Estimates from a network trained on simulations for materials that may not exist.

Ba4Sb2HF [P21/c]; ML-HSE06 hybrid DFT; estimated energy band gap 1.66 eV
scandium indium selenide ScInSe2 [R3m, No. 160], F incorporated on the Se sublattice (FSe), in the growth environment that most promotes this defect; ML-r²SCAN+rVV10 with HSE06 band edges (remark: further charges may be stable); formation energy for E_F in the middle of the band gap 1.18 eV
Pm-3m YMg(100) on Fm-3m MgSe(100); ML-r²SCAN+rVV10 (remark: this method failed a lab check); W_sep 1.23 J/m2
titanium lanthanum silicide Ti2La2Si [R-3m, No. 166], (11-20) facet; ML-DFT-LDA; WF 3.35 eV
Sb4Ta2O11 [P-1, No. 2], vanadium incorporated on the Ta sublattice; ML-DD-RSH-CAM (remark: further charges may be stable); (0/+) donor level above the valence band 0.55 eV
ordered Sc2Te0.5S2.5 [C2/m, No. 12]; ML-r2SCAN meta-GGA; formation energy per atom -1.97 eV per atom
ScAl(BO3)2 [R-3], (10-11) surface; ML-RPBE; H2O adsorption energy (RPBE) -1.00 eV
PdCoO2 on 4H-SiC(000-1); ML-r2SCAN meta-GGA; interfacial energy -3.63 J/m2